## monolayer GaSe on TiN(100)
ML-r2SCAN+rVV10 with HSE06 band edges results
remark: this method failed a lab check
n-type Schottky barrier: 0.26 eV

## Pd(001)/LaPO4(001) interface
ML-r2SCAN+rVV10 with HSE06 band edges results
n-type Schottky barrier: 3.88 eV

## P63/mmc SrCuAs(0001)/P63/m Ca5P3O12F(11-20) heterojunction
ML-r2SCAN+rVV10 with HSE06 band edges results
valence band discontinuity ΔE_v (positive if higher in the film): 5.40 eV

## KTaO3/Ba0.5Sr0.5TiO3 on LaScO3(001)
an ML model of a dielectric-dependent hybrid + SOC results
remark: this method failed a lab check
valence band discontinuity ΔE_v (positive if higher in the first layer): -0.32 eV

## amorphous Si53Hf47 oxide
ML-r2SCAN+rVV10 results
remark: a learned potential made the glass
formation energy per atom: -3.27 eV/atom

## monoclinic Sc4InO (P21/c, monoclinic)
ML-r2SCAN meta-GGA results
estimated band-gap energy: 0.00 eV

## CoSi2(111)–1L-Sb2Te3 interface
ML-r2SCAN+rVV10 results
unrelaxed work of separation W_sep: 0.66 J m-2

## GeS (Pnma), Ge on S's site
ML-r2SCAN+rVV10 with HSE06 band edges results
remark: further charges may be stable
trap level E_t − E_v (1+/0): 0.34 eV